Rough figures, taken from calculations and perturbed at random

According to approximate HSE06, a defect pair of a P-on-C substitution and a Si-site vacancy in 4H-SiC (P63mc, no. 186) (remark: P_C–v_Si(0) can rearrange into a lower defect; P_C–v_Si can rearrange into a lower defect; v_Si can rearrange into a lower defect) has a binding energy (neutral defects, positive means attraction) of 4.61 eV. According to approximate r²SCAN, diffusion of interstitial La in corundum Al2O3 (triply positive) (remark: r2SCAN's barrier changed by -0.49 eV from the smaller supercell to the larger, so it may not be converged in the cell's size; In r2SCAN a form with the displaced host atom further from the guest, or the host further rearranged, lies up to 0.6 eV below the lowest compact form) has a migration barrier for 3D percolation of 4.03 eV. According to approximate HSE06, a defect pair of a C-on-O substitution and a Ta-on-Hf substitution in HfZrO4 (Pc, no. 7) (an ordered alloy) (remark: the host may rearrange around C_O–Ta_Hf(+7); C_O–Ta_Hf(+7) may not be converged; the host may rearrange around C_O(+6); C_O(+6) may not be converged) has a binding energy ((C_O–Ta_Hf)^7+ from C_O^6+ + Ta_Hf^+, positive means attraction) of -0.05 eV. According to approximate HSE06, a defect pair of a Ca-on-Hf substitution and a Nb-on-Hf substitution in monoclinic HfO2 (P21/c, no. 14) has a binding energy ((Ca_Hf–Nb_Hf)^3- from Ca_Hf^2- + Nb_Hf^-, positive means attraction) of -0.06 eV. According to approximate HSE06, a defect pair of an Al-on-Si substitution and an O-site vacancy in hafnon (HfSiO4) has a binding energy ((Al_Si–V_O)^2- from Al_Si^- + V_O^-, positive means attraction) of -0.33 eV. At the approximate HSE06 level, a defect pair of a Be-on-Ga substitution and a Ca-on-Ga substitution in wurtzite GaN (P63mc, no. 186) shows a binding energy ((Be_Ga–Ca_Ga)^0 from Be_Ga^0 + Ca_Ga^0, positive means attraction) of 1.06 eV. At the approximate HSE06 level, a defect pair of an In-on-Ga substitution and a Li interstitial in β-Ga2O3 shows a binding energy (neutral defects, positive means attraction) of 0.42 eV. At the approximate HSE06 level, a defect pair of a F-on-O substitution and a Mg-on-Ti substitution in rutile (TiO2) (remark: sensitive to the host's soft mode; the host may rearrange around F_O–Mg_Ti(+1)) shows a (+/-) thermodynamic transition level above the valence band edge of 0.71 eV.